Estimated by a model fitted to DFT

P63mc Ru7B3(11-20) on P21/c Pt5Se4(001) | ML-r2SCAN+rVV10 | work per unit area to separate the interface into two free surfaces: 2.64 J m⁻²
Ti-ended Ti3SiC2(0001) covered by Al(001) | ML-r2SCAN+rVV10 (remark: this method has passed no lab check, and failed one on pairs that react) | reversible work per unit area to separate the interface into two free surfaces: 4 J m⁻²
Co2MnAl(111) on InGaO3(10-12) | ML-r2SCAN+rVV10 (remark: this method failed a lab check: work of separation) | work per unit area to separate the interface into two free surfaces: 2.7 J m⁻²
Ba2BiSbO6(01-12) on PdSe2(001) | ML-r2SCAN+rVV10 | work per unit area to separate the interface into two free surfaces: 0.56 J m⁻²
RuAl(110) on CdF2(111) (fluorite structure) | ML-r2SCAN+rVV10 (remark: this method failed a lab check: a work of adhesion's change between two substrates) | reversible work per unit area to separate the interface into two free surfaces: 1.1 J m⁻²
InP(111)B on CaCd2Sb2(0001) | ML-r2SCAN+rVV10 | work per unit area to separate the interface into two free surfaces: 1.05 J m⁻²
cubic NbN(100) on CaGa2As2(11-20) | ML-r2SCAN+rVV10 (remark: this method failed a lab check: work of separation) | work per unit area to separate the interface into two free surfaces: 1.2 J m⁻²
VRh3(100) on AgCl(110) | ML-r2SCAN+rVV10 (remark: this method failed a lab check: work of separation) | work per unit area to separate the interface into two free surfaces: 2.01 J m⁻²
Cu(100) on In2Ge2O7(111) | ML-r2SCAN+rVV10 (remark: this method failed a lab check: work of separation) | work per unit area to separate the interface into two free surfaces: 1.73 J m⁻²
Mo3Si(110) on BaPbO3(001) | ML-r2SCAN+rVV10 (remark: this method failed a lab check: work of separation) | work per unit area to separate the interface into two free surfaces: 4.31 J m⁻²
Sr-ended SrZrO3(101) covered by Mg(0001) | ML-r2SCAN+rVV10 (remark: this method failed a lab check: a work of adhesion's change between two substrates) | reversible work per unit area to separate the interface into two free surfaces: 0.72 J m⁻²
Mo3Ge(110) on TaAs(001) | ML-r2SCAN+rVV10 | work per unit area to separate the interface into two free surfaces: 4.98 J m⁻²
CaTi2O4(010) on Ag3Sn(100) | ML-r2SCAN+rVV10 | work per unit area to separate the interface into two free surfaces: 1.61 J m⁻²
Fm-3m LaSe(100) on Pa-3 PdSb2(100) | ML-r2SCAN+rVV10 | work per unit area to separate the interface into two free surfaces: 1.55 J m⁻²
P-1 HfZrO4(001) [baddeleyite (001)] on Cmcm InBr(010) | ML-r2SCAN+rVV10 | work per unit area to separate the interface into two free surfaces: 0.4 J m⁻²
P63/mmc Ru(0001) on P212121 ZnO2H2(001) | ML-r2SCAN+rVV10 (remark: this method failed a lab check: work of separation) | work per unit area to separate the interface into two free surfaces: 1.41 J m⁻²